Machine-learning estimates, not calculations

Q: What does surrogate r2SCAN+rVV10 give for the cubic ScSe(100)/hexagonal MoS₂(0001) interface (remark: this method failed a lab check: work of separation)?
A: The work of separation per unit area is 0.63 J/m^2.

Q: What does surrogate r2SCAN+rVV10 give for P6322 Ni3N(10-11) on P4/mbm Mo3B2(110)?
A: The work of separation per unit area is 5.39 J/m^2.

Task: estimate the surrogate r2SCAN+rVV10 result for the anti-ThCr2Si2-type Gd₂BiO₂(101)/fcc Cu(110) interface.
Answer: work of separation per unit area 1.53 J/m^2

Task: estimate the surrogate r2SCAN+rVV10 result for Pm-3m LaPd3(100) on Fm-3m LaSb(100).
Answer: work of separation per unit area 2.27 J/m^2

Q: What does surrogate r2SCAN+rVV10 give for the L12 TmIn₃(110)/orthorhombic YCrO₃(001) interface (remark: this method failed a lab check: work of separation)?
A: The work of separation per unit area is 1.84 J/m^2.

Task: estimate the surrogate r2SCAN+rVV10 result for I4/mmm HfH2(112) on P-31m CdAs2O6(10-12) (remark: this method failed a lab check: work of separation).
Answer: work of separation per unit area 2.76 J/m^2

Task: estimate the surrogate r2SCAN+rVV10 result for the cubic SrPd₂(110)/cubic Laves phase YRh₂(100) interface.
Answer: work of separation per unit area 2.79 J/m^2

Q: What does surrogate r2SCAN+rVV10 give for the monoclinic Ir₄Si₅(001)/tetragonal CuBSe₂(110) interface (remark: this method failed a lab check: work of separation)?
A: The work of separation per unit area is 1.21 J/m^2.

Task: estimate the surrogate r2SCAN+rVV10 result for F-43m LiZnP(110) on P63/mmc YSF(10-10).
Answer: work of separation per unit area 0.77 J/m^2

Q: What does surrogate r2SCAN+rVV10 give for the interface between Zr(0001) and Al-terminated V₂AlC(0001) (remark: this method has passed no lab check, and failed one on pairs that react)?
A: The interface separation energy is 3.47 J/m^2.

Task: estimate the surrogate r2SCAN+rVV10 result for the tetragonal BaSrTi₂O₆(110) [perovskite (100)]/tetragonal BaCu₂O₂(001) interface.
Answer: work of separation per unit area 2.57 J/m^2

Task: estimate the surrogate r2SCAN+rVV10 result for the half-Heusler NbFeSb(100)/tetragonal Ba₂SnO₄(001) interface.
Answer: work of separation per unit area 1.42 J/m^2

Q: What does surrogate r2SCAN+rVV10 give for CuAu(101) on Sr-ended SrHfO3(010) (orthorhombic perovskite structure) (remark: this method failed a lab check: a work of adhesion's change between two substrates)?
A: The interface separation energy is 0.95 J/m^2.

Task: estimate the surrogate r2SCAN+rVV10 result for the hexagonal Mg(101̄0)/B1 LaBi(100) interface.
Answer: work of separation per unit area 0.95 J/m^2

Q: What does surrogate r2SCAN+rVV10 give for the CrB-type NiB(010)/palmierite-type Sr₃V₂O₈(0001) interface (remark: this method failed a lab check: work of separation)?
A: The work of separation per unit area is 0.5 J/m^2.

Task: estimate the surrogate r2SCAN+rVV10 result for the hexagonal PtSn(101̄0)/CrB-type NiB(010) interface.
Answer: work of separation per unit area 1.76 J/m^2